Estimated by a model fitted to DFT

Crystal; Symmetry; Case; Theory; Remark; -1/-2 thermodynamic level (from VBM) [eV]
HfSiO4; I41/amd; As on Hf's site next to Ti on Hf's site; estimated HSE06; shallow levels aren't counted; 4.09